Estimates for ideal, clean interfaces

compound  functional  remark  work of separation [J/m²]
TiO(20-1) (C2/m) on top of WSe2(0001) (P63/mmc)  ML-estimated r²SCAN+rVV10  this method failed a lab check: work of separation  0.85
CoSn2(110) (I4/mcm) on top of Fe(111) (Im-3m)  ML-estimated r²SCAN+rVV10  -  3.27
NiTiO3(0001) (R-3) on top of SrGeTeO6(0001) (P312)  ML-estimated r²SCAN+rVV10  -  1.57
AuSn(10-11) (P63/mmc) on top of LaNbO4(010) (C2/c)  ML-estimated r²SCAN+rVV10  this method failed a lab check: work of separation  0.54
CaNb2O6(100) (Pbcn) on top of K2SiF6(110) (Fm-3m)  ML-estimated r²SCAN+rVV10  -  0.5
MnIr(112) (P4/mmm) on top of InTe(111) (Fm-3m)  ML-estimated r²SCAN+rVV10  -  2.16
ZnGa2O4(100) (Fd-3m) on top of K2UO4(001) (I4/mmm)  ML-estimated r²SCAN+rVV10  -  0.98
MgPd(100) (Pm-3m) on top of Te2SO7(010) (Pmn21)  ML-estimated r²SCAN+rVV10  this method failed a lab check: work of separation  0.87